Output of a DFT surrogate

Task: estimate the ML-r2SCAN meta-GGA result for crystalline TaAlN$_{2}$ on an amorphous HfSiO$_{4}$ substrate, with 7 interfacial O atoms per nm² (remark: a learned potential made the glass).
Answer: work per unit area to separate the interface without relaxation 3.37 J/m2

Task: estimate the ML-r2SCAN meta-GGA result for Al3Zr on amorphous SiO2 (remark: a learned potential made the glass).
Answer: work per unit area to separate the interface without relaxation 0.79 J/m2

Q: What does ML-r2SCAN meta-GGA give for Pd$_{3}$Tl on an amorphous ZrO$_{2}$ substrate (remark: a learned potential made the glass)?
A: The work per unit area to separate the interface without relaxation is 0.68 J/m2.

Q: What does ML-r2SCAN meta-GGA give for ZnZr on amorphous HfO2 (remark: a learned potential made the glass)?
A: The work per unit area to separate the interface without relaxation is 2.71 J/m2.